{"compound": "Re (0001) in contact with SiC (10−10) (4H structure)", "method": "ML-r2SCAN+rVV10", "remark": "this method failed a lab check", "contact angle (CA) [degrees]": 78}
{"compound": "Zn (0001) in contact with YF3 (001) (β-YF3 structure)", "method": "ML-r2SCAN+rVV10", "remark": "this method failed a lab check", "contact angle (CA) [degrees]": 103}
{"compound": "Os (0001) in contact with SrMoO4 (001) (scheelite structure)", "method": "ML-r2SCAN+rVV10", "remark": "this method failed a lab check", "contact angle (CA) [degrees]": 138}
{"compound": "Ru (0001) in contact with Mo2C (110) (ζ-Fe2N structure)", "method": "ML-r2SCAN+rVV10", "remark": "this method failed a lab check", "contact angle (CA) [degrees]": 65}